Within an ML model of the study of a defect (r²SCAN, against HSE06's band edges), Si replacing N (SiN) in tetragonal Zn2BiPN4 (I-4, No. 82) (remark: further charges may be stable) is found to have a ΔHf of the defect at EF = E_VBM + Eg/2 in its most favorable growth limit of 7.09 eV. Within ML-r²SCAN with HSE06 band edges, O vacancy in Ba2(SO4)F2 (C2/c) (in the growth that favours it most) (remark: further charges may be stable) is found to have a defect formation energy E^f for a mid-gap Fermi level of 0.95 eV. C on O's site in SrGa2Ge2O8 (P21/c) (in the growth that favours it most) was studied in ML-r²SCAN with HSE06 band edges (remark: further charges may be stable), where its defect formation energy E^f for a mid-gap Fermi level equals 4.13 eV. Within ML-r²SCAN+rVV10 with HSE06 band edges, Dy replacing Cd (DyCd) in cubic ordered Mg0.125Cd0.875Te (F-43m, No. 216) (under the most favorable growth conditions for the defect) (remark: further charges may be stable) is found to have a defect formation energy E^f for a mid-gap Fermi level of 0.91 eV. Within an ML model of the study of a defect (r²SCAN, against HSE06's band edges), Cu replacing Lu (CuLu) in rhombohedral Lu3ScS6 (R3, No. 146) (remark: further charges may be stable) is found to have a ΔHf of the defect at EF = E_VBM + Eg/2 in its most favorable growth limit of 0.96 eV. Within ML-r²SCAN+rVV10 with HSE06 band edges, Au replacing Ge (AuGe) in monoclinic PdGeS3 (C2/m, No. 12) (under the most favorable growth conditions for the defect) (remark: further charges may be stable) is found to have a defect formation energy E^f for a mid-gap Fermi level of 2.21 eV. Within ML-r²SCAN with HSE06 band edges, Gd replacing Na (GdNa) in monoclinic RbNa2GeF8 (P2/m, No. 10) (under the most favorable growth conditions for the defect) (remark: further charges may be stable) is found to have a defect formation energy E^f for a mid-gap Fermi level of 0.32 eV. Within ML-r²SCAN with HSE06 band edges, N on P's site in Cu4SnP10 (R3m) (in the growth that favours it most) (remark: further charges may be stable) is found to have a defect formation energy E^f for a mid-gap Fermi level of 1.63 eV. A H interstitial (H(i)) in hexagonal Al5C3N (P6_3/mmc, No. 194) was studied in an ML model of the study of a defect (r²SCAN, against HSE06's band edges, with one trapped carrier's self-interaction removed) (remark: further charges may be stable), where its ΔHf of the defect at EF = E_VBM + Eg/2 in its most favorable growth limit equals 1.18 eV. Ti replacing Sr (TiSr) in cubic ordered Ba0.25Sr0.75O (Pm-3m, No. 221) was studied in an ML model of the study of a defect (r²SCAN, against HSE06's band edges, with one trapped carrier's self-interaction removed) (remark: further charges may be stable), where its ΔHf of the defect at EF = E_VBM + Eg/2 in its most favorable growth limit equals -0.70 eV. A S monovacancy (VS) in monoclinic AgSnAsS5 (C2/c, No. 15) (under the most favorable growth conditions for the defect) was studied in ML-r²SCAN with HSE06 band edges (remark: further charges may be stable), where its defect formation energy E^f for a mid-gap Fermi level equals 0.73 eV. Within an ML model of the study of a defect (r²SCAN, against HSE06's band edges), a H interstitial (H(i)) in rhombohedral GaAlSbP (R3m, No. 160) (remark: further charges may be stable) is found to have a ΔHf of the defect at EF = E_VBM + Eg/2 in its most favorable growth limit of 1.59 eV. Al replacing Zn (AlZn) in orthorhombic CaZn2O3 (Immm, No. 71) (under the most favorable growth conditions for the defect) was studied in ML-r²SCAN with HSE06 band edges (remark: further charges may be stable), where its defect formation energy E^f for a mid-gap Fermi level equals -0.42 eV. Within ML-r²SCAN+rVV10 with HSE06 band edges, a S monovacancy (VS) in tetragonal CaHgZn2S4 (I-42m, No. 121) (under the most favorable growth conditions for the defect) (remark: further charges may be stable) is found to have a defect formation energy E^f for a mid-gap Fermi level of 1.76 eV. Within an ML model of the study of a defect (r²SCAN, against HSE06's band edges), a H interstitial (H(i)) in tetragonal RbLi8In4Ag3I24 (I4/m, No. 87) (remark: further charges may be stable) is found to have a ΔHf of the defect at EF = E_VBM + Eg/2 in its most favorable growth limit of 1.68 eV. Within an ML model of the study of a defect (r²SCAN+rVV10, against HSE06's band edges), a H interstitial (H(i)) in trigonal Bi4SiSe7 (P-3m1, No. 164) (remark: further charges may be stable) is found to have a ΔHf of the defect at EF = E_VBM + Eg/2 in its most favorable growth limit of 0.83 eV. Within ML-r²SCAN with HSE06 band edges, S replacing P (SP) in monoclinic Sr3P14 (P2_1/c, No. 14) (under the most favorable growth conditions for the defect) (remark: further charges may be stable) is found to have a defect formation energy E^f for a mid-gap Fermi level of 1.86 eV. A H interstitial (H(i)) in orthorhombic BaY2S4 (Cmcm, No. 63) (under the most favorable growth conditions for the defect) was studied in ML-r²SCAN+rVV10 with HSE06 band edges (remark: further charges may be stable), where its defect formation energy E^f for a mid-gap Fermi level equals 0.56 eV. Within ML-r²SCAN with HSE06 band edges, F replacing O (FO) in monoclinic BaTe4O9 (C2/c, No. 15) (under the most favorable growth conditions for the defect) (remark: further charges may be stable) is found to have a defect formation energy E^f for a mid-gap Fermi level of 0.68 eV. Within ML-r²SCAN with HSE06 band edges, the F self-interstitial (F(i)) in triclinic K14VGe7O2F43 (P-1, No. 2) (under the most favorable growth conditions for the defect) (remark: further charges may be stable) is found to have a defect formation energy E^f for a mid-gap Fermi level of 1.55 eV. Within ML-r²SCAN+rVV10 with HSE06 band edges, a H interstitial (H(i)) in orthorhombic SrAu2SnSe4 (I222, No. 23) (under the most favorable growth conditions for the defect) (remark: further charges may be stable) is found to have a defect formation energy E^f for a mid-gap Fermi level of 1.36 eV. P replacing S (PS) in monoclinic BaS2 (C2/c, No. 15) (under the most favorable growth conditions for the defect) was studied in ML-r²SCAN+rVV10 with HSE06 band edges (remark: further charges may be stable), where its defect formation energy E^f for a mid-gap Fermi level equals 3.24 eV. Within ML-r²SCAN+rVV10 with HSE06 band edges, a Se monovacancy (VSe) in cubic SrSe (Fm-3m, No. 225) (under the most favorable growth conditions for the defect) (remark: further charges may be stable) is found to have a defect formation energy E^f for a mid-gap Fermi level of -0.52 eV. Within ML-r²SCAN+rVV10 with HSE06 band edges, Se replacing As (SeAs) in tetragonal Rb9Ca4GeAs2P5 (P4mm, No. 99) (under the most favorable growth conditions for the defect) (remark: further charges may be stable) is found to have a defect formation energy E^f for a mid-gap Fermi level of 0.39 eV. Within ML-r²SCAN+rVV10 with HSE06 band edges, Li replacing Sr (LiSr) in orthorhombic antiperovskite Sr3SiO (under the most favorable growth conditions for the defect) (remark: further charges may be stable) is found to have a defect formation energy E^f for a mid-gap Fermi level of 0.65 eV. Within an ML model of the study of a defect (r²SCAN+rVV10, against HSE06's band edges), a H interstitial (H(i)) in monoclinic Ag2In2Se3S (C2, No. 5) (remark: further charges may be stable) is found to have a ΔHf of the defect at EF = E_VBM + Eg/2 in its most favorable growth limit of 1.14 eV. A Li interstitial (Li(i)) in monoclinic Ag2In2Te3S (C2, No. 5) (under the most favorable growth conditions for the defect) was studied in ML-r²SCAN+rVV10 with HSE06 band edges (remark: further charges may be stable), where its defect formation energy E^f for a mid-gap Fermi level equals 0.74 eV. F replacing Se (FSe) in orthorhombic BaAg2GeSe4 (I222, No. 23) (under the most favorable growth conditions for the defect) was studied in ML-r²SCAN+rVV10 with HSE06 band edges (remark: further charges may be stable), where its defect formation energy E^f for a mid-gap Fermi level equals 1.47 eV. Within ML-r²SCAN+rVV10 with HSE06 band edges, Si replacing As (SiAs) in monoclinic BaGa2As2 (P2_1/c, No. 14) (under the most favorable growth conditions for the defect) (remark: further charges may be stable) is found to have a defect formation energy E^f for a mid-gap Fermi level of 0.69 eV. Tb on Cd's site in CdInPS (R3m) (in the growth that favours it most) was studied in ML-r²SCAN+rVV10 with HSE06 band edges (remark: further charges may be stable), where its defect formation energy E^f for a mid-gap Fermi level equals 1.06 eV. A Cl interstitial (Cl(i)) in rhombohedral ordered Ga0.5Al1.5O3 (R-3, No. 148) was studied in an ML model of the study of a defect (r²SCAN, against HSE06's band edges) (remark: further charges may be stable), where its ΔHf of the defect at EF = E_VBM + Eg/2 in its most favorable growth limit equals 8.67 eV. A Li interstitial (Li(i)) in trigonal Ca4Ta2O9 (P-3c1, No. 165) was studied in an ML model of the study of a defect (r²SCAN, against HSE06's band edges) (remark: further charges may be stable), where its ΔHf of the defect at EF = E_VBM + Eg/2 in its most favorable growth limit equals -0.47 eV.